# Learned estimates of DFT results

* Pb(111) on Al2SiO5(101) (andalusite structure): ML-r2SCAN+rVV10 (remark: this method failed a lab check) interfacial work of separation 0.36 J m-2
* SrCa2SnTe4 [Cm]: an ML model of an optimally tuned hybrid with spin-orbit coupling estimated band-gap energy 1.34 eV
* CaAg2Sb2 [R-3]: ML-DFT (r2SCAN) formation energy from the elements -0.41 eV per atom
* Ca8Si2Bi3Sb9P6 [P1]: ML-r2SCAN+rVV10 estimated band-gap energy 0.06 eV
* YbNiGe2 [Immm], Ni–Yb antisite pair, charge: 0: ML-DFT (r2SCAN) ΔE for site exchange of a nearby atom pair 3.21 eV
* Zr0.46Hf0.38Mg0.16O1.84 glass: ML-r2SCAN with HSE06's shift (remark: a learned potential made the glass; this method failed a lab check) estimated Tauc bandgap Eg 5.28 eV
* Y2Zr24Pd5Pb [I4/mmm], neutral Zr vacancy, Zr-rich: ML-DFT (r2SCAN) energy of formation 1.37 eV
* junction between LaGaO3 and Ba0.5Ca0.5TiO3 on LaScO3(001): an ML model of a dielectric-dependent hybrid + SOC (remark: this method failed a lab check) conduction band discontinuity ΔEc (positive if higher in Ba0.5Ca0.5TiO3) -1.81 eV
* MnGa3Co2Sn6 [Amm2]: ML-DFT (r2SCAN) bulk modulus B 73 GPa
* CuMnSbO6 [P42nm]: ML-r2SCAN+U and HSE06 electronic dielectric constant 7.47
* LiBe2Ga2AgTeSe5 [P-1], for T = 300 K: ML-r2SCAN+rVV10 κL (isotopically pure) 2.69 W m⁻¹ K⁻¹
* Au6InSb [P4/mmm]: ML-DFT (r2SCAN) bulk modulus B 113 GPa
* MgTaPt6 [I-4]: ML-DFT (r2SCAN) estimated band-gap energy 0.00 eV
* Ra2ScAmO6 [Fm-3m]: ML-DFT (r2SCAN) electronic dielectric constant 5.15
* Pnma Ca3SiO(110) on Fddd Ag2SO4(011): ML-r2SCAN+rVV10 (remark: this method failed a lab check) interfacial work of separation 2.15 J m-2
* Si0.48La0.35Ti0.17O1.825 glass: ML-hybrid DFT (HSE06) (remark: a learned potential made the glass) estimated energy gap including band tails 4.86 eV